Learned estimates of DFT results for possibly hypothetical materials (not calculations):

Zr2CoRh6Au12 in R3m
functional: ML-r²SCAN
spin polarization at the Fermi level: -10 %

GaAs/In0.5Al0.125Ga0.375As0.25P0.75 heterojunction, (001) orientation, at the in-plane lattice constant of InP
functional: ML-HSE06 with spin–orbit coupling
predicted band gap of GaAs: 0.66 eV

Ag(111) on Sn-ended Ti2SnC(0001) (211 MAX structure)
functional: ML-r²SCAN+rVV10
interfacial distance: 2.56 Å

rhombohedral KLaS2 (0001)/Ruddlesden-Popper Ca3Ti2O7 (100) junction, coincidence cell 2
functional: ML-r²SCAN+rVV10
interface dipole barrier: -1.51 eV

SmSbO4 in C2/c
functional: ML-r²SCAN, of the electrons alone, at long wavelengths
double refraction: 0.075

triclinic MgFeCu2 in P-1
functional: ML-r²SCAN
F_vib including zero-point energy at 200 K: 14.6 meV atom⁻¹

orthorhombic Sc8LaAl2 in Immm
functional: ML-r²SCAN
volume: 24.1 Å³ per atom

Ca2Nd3Y3O12 in P-1
functional: ML-r²SCAN
F_vib including zero-point energy at 600 K: -73 meV atom⁻¹

Ca (111) in contact with BaO (001)
functional: ML-r²SCAN+rVV10
remark: this method failed a lab check
W_ad (capped at 2γ_metal): 0.62 J m⁻²

PbFCl-type LaSF
functional: ML-r²SCAN
predicted change in band gap per unit volumetric strain: 2.40 eV

BaLa2Te2Mo2Pt3O17 in P21/c
functional: ML-r²SCAN+U+rVV10
electron density-of-states effective mass: 5.4 m0

monoclinic SrLaPdGe2 in C2/m
functional: ML-r²SCAN
E_coh: 4.41 eV per atom

tetragonal BeAl2Te4 in I-4
functional: ML-r²SCAN
largest longitudinal piezoelectric modulus d: 1.8 pC/N

monoclinic KZrS2Cl in P2_1/m
functional: ML-r²SCAN with spin–orbit coupling
E_g (r2SCAN+SOC): 1.88 eV

rhombohedral SrSbTe3 in R3
functional: ML-r²SCAN
valence-band hole effective mass within the ab plane: 1.32 m0

monoclinic Li4GaTaO6 in C2
functional: ML-r²SCAN
SOC-corrected cohesive energy: 5.34 eV per atom